# Machine-learning estimates for known or invented materials (not calculations)

We ran ML-DFT (r2SCAN) on Sr4TiSi2Pb3O13 (P-3m1) and found that its upper limit of the phonon spectrum is 1066 cm⁻¹.